Task: estimate the ML-r2SCAN+rVV10 with HSE06 band edges result for I4/mmm Bi2O2Se(112) on Pnnm RuAs2(010).
Answer: valence band lineup (Bi2O2Se measured from RuAs2) -0.33 eV